Task: estimate the ML-r2SCAN meta-GGA result for amorphous As67Sc30Al3 oxynitride with 23% N (remark: a learned potential made the glass).
Answer: energy of formation -2.03 eV atom⁻¹

Task: estimate the ML-r²SCAN+D3 result for melt-quenched amorphous Nb0.21Ge0.16Se0.63 (remark: a learned potential made the glass).
Answer: energy of formation -0.51 eV atom⁻¹

Task: estimate the ML-r2SCAN meta-GGA result for amorphous Si43Sr33Y24 oxide (remark: a learned potential made the glass).
Answer: energy of formation -3.31 eV atom⁻¹

Q: What does ML-r²SCAN+D3 give for melt-quenched amorphous Ge0.21Si0.19Te0.6 (remark: a learned potential made the glass)?
A: The energy of formation is 0.05 eV atom⁻¹.